PbTm2Se4 (No. 62), (100) surface plane by ML-RPBE -> adsorption energy of atomic hydrogen at the GGA-RPBE level 1.21 eV
Ba3Li3Sc2Sb9S21 (No. 9), (010) surface plane by an ML model of the study of adsorption in HSE06+D4 (starting from r2SCAN's structures) -> H adsorption energy (HSE06+D4) -0.05 eV
YScSi2 (Amm2), (011) surface by ML-RPBE -> adsorption energy of atomic nitrogen at the GGA-RPBE level -1.04 eV
HfTi2N (C2/m), (31-2) surface by an ML model of the study of adsorption in HSE06+D4 (starting from r2SCAN's structures) -> H adsorption energy (HSE06+D4) -1.58 eV